Estimates, from a fitted model

For each compound: ML-estimated band gap E_g [eV]; ML-estimated bulk modulus K [GPa]; ML-estimated formation enthalpy [eV per atom]; ML-estimated static dielectric constant
Te0.9S0.1O2: 3.62, 49.1, -1.17, 20.7
zinc cadmium phosphide (Zn2.59Cd0.41P2): 1.19, 71, -0.33, 19.2
Cs2NiSiSe4 (space group I-4): 1.45, 18.9, -0.92, 8.6
PbS1.6Se0.4: 0.94, 51, -0.39, 59
MgSb1.2As0.8O6: 4.09, 169, -1.95, 10.7
gadolinium indium iron oxide (GdIn3Fe4O12): 2.05, 196, -2.05, 22.6
cadmium calcium cobalt oxide (Cd0.4Ca2.6Co2O6): 1.50, 147, -2.22, 13.9
HfNa5P0.6As2.4: 1.15, 31.5, -0.69, 12.2
Pr3Si2S7.2O0.8I: 2.99, 51, -1.85, 13.0
Na2MgSiSe4: 3.32, 31.6, -1.14, 11.5
MnFeP1.8N0.2O8: 2.14, 86, -2.16, 9.1
LiCSN: 5.32, 14.8, -0.39, 5.2
LaFe3B3.6Co0.4O12: 2.44, 166, -2.43, 14.5
Ti0.26Ge0.74O2: 3.53, 206, -2.27, 24.9
Ca2CuSeO6 (space group P21/c): 2.71, 89, -2.01, 10.1
Dy4Zr(SeO)4: 1.22, 95, -3.00, 22.6
lead cadmium telluride (Pb0.95Cd0.05Te): 0.34, 40.9, -0.36, 373
caesium selenide: 3.26, 13.8, -1.32, 7.3
H4Ca3Se4Br4O4: 3.51, 25.0, -1.44, 8.0
Te0.33O0.67: 3.61, 47.5, -1.12, 22.6
K9RbLaSb3S11: 2.64, 19.4, -1.26, 8.8
Nd10S14O: 2.68, 83, -2.49, 19.8
rubidium sodium scandium iodide (Rb2NaScI6): 2.83, 13.2, -1.57, 7.3
RbAgZr2S2N2: 1.79, 78, -1.41, 18.2
Rb2PAg: 1.41, 20.6, -0.38, 11.8
SnH5CI2.2Br0.8N2: 1.77, 10.2, -0.33, 7.0
Rb2Na2P2O7: 6.31, 40.2, -2.55, 6.6
Ag3Bi6AsS10: 1.06, 41.1, -0.26, 57
SrIr4Bi1.96Sb0.04Ge4: 0.23, 121, -0.41, 27.6
zinc lead strontium fluoride (ZnPb0.85Sr0.15F6): 4.33, 19.1, -2.36, 6.9
cesium barium aluminum sulfide (CsBaAlS3): 4.15, 24.1, -1.89, 8.9
SrCdSiSe4: 2.91, 38.6, -1.14, 10.7